Estimated by a model fitted to DFT

ML-r2SCAN+rVV10 predicts that SrO(100) (Fm-3m) on top of PbS(100) (Fm-3m) has a separation work of 0.58 J/m^2.

ML-r2SCAN+rVV10 predicts that Zn2SnO4(101) (Imma) [spinel (111)] on top of AlN(0001)B (P63mc) has a separation work of 3.1 J/m^2.

ML-r2SCAN+rVV10 gives Pnma CaSnO3(010) on P-3m1 SrZn2P2(10-11) a separation work of 1.34 J/m^2.

ML-r2SCAN+rVV10 gives SrBi2Ta2O9(100) (Cmc21) on top of GaP(100) (F-43m) a separation work of 1.84 J/m^2.

ML-r2SCAN+rVV10 predicts that VH2(111) (Fm-3m) on top of C(0001) (P63/mmc) has a separation work of 0.45 J/m^2.

ML-r2SCAN+rVV10 predicts that TaGe2(0001) (P6222) on top of BaZrO3(100) (Pm-3m) (remark: this method failed a lab check: work of separation) has a separation work of 1.56 J/m^2.

ML-r2SCAN+rVV10 gives Mo2C(101) (Pbcn) on top of BaZnOS(110) (Cmcm) (remark: this method failed a lab check: work of separation) a separation work of 2.48 J/m^2.

ML-r2SCAN+rVV10 gives Cu(001) on HfSi2(101) (C49 structure) (remark: this method has passed no lab check, and failed one on pairs that react) an ideal work of separation (W_sep) of 2.96 J/m^2.

ML-r2SCAN+rVV10 predicts that SrTl(100) (Pm-3m) on top of Cr(110) (Im-3m) has a separation work of 2.32 J/m^2.

ML-r2SCAN+rVV10 gives TiSi(001) (Pnma) on top of Co2Al9(101) (P21/c) a separation work of 3.36 J/m^2.

ML-r2SCAN+rVV10 predicts that NaI(100) (Fm-3m) on top of PrBr3(11-20) (P63/m) has a separation work of 0.15 J/m^2.

ML-r2SCAN+rVV10 predicts that the Ta-terminated TaN(10−12) (tungsten carbide type)/CuAu(101) interface (remark: this method has passed no lab check, and failed one on pairs that react) has an ideal work of separation (W_sep) of 3.58 J/m^2.